These calculated values have been blurred a little, so none is exact.

Entry for a hydrogen–hydrogen defect pair (H_i–H_i) in aluminum nitride (AlN): approximate DFT-HSE06 metastable E_CBM - E(0/−) = about 0.20 eV.
Here the migration energy (Em) parallel to [0 0 1] for migration of the arsenic interstitial in zircon-type hafnium silicate (I41/amd, q = -1) is given by approximate DFT-HSE06 as 0.40 eV.
The approximate DFT-HSE06 number for the Eb for neutral pair from neutral constituents (energy released on pairing) of a chlorine–phosphorus defect pair (ClTe–PTe) in zinc telluride (ZnTe) is about 3.18 eV.
Entry for a magnesium–titanium defect pair (MgIn–TiIn) in c-indium oxide (remark: the host may rearrange around Mg_In–Ti_In(+2)): approximate DFT-HSE06 E(2+/+) - E_VBM = 0.42 eV.
What does approximate DFT-r2SCAN give for the change in the band-edge discontinuities (germanium minus Si0.25Ge0.75) of substitutional C on Ge or Si sites at the Ge/Si0.25Ge0.75(001) interface (incorporated dose: 0.79x10^14 at/cm2) (remark: the alloy is an ordered stand-in)? about -0.01 eV.
Turning to NbGe2(10-11) (P6222) with a Nb3Au(100) (Pm-3n) overlayer, the approximate r2SCAN+rVV10 work per unit area to separate the interface into two free surfaces amounts to about 3.69 J m⁻².
For a silicon–oxygen defect pair (Si_In–O_i) in bixbyite indium oxide, the approximate DFT-HSE06 E(3+/2+) - E_VBM is 0.19 eV.
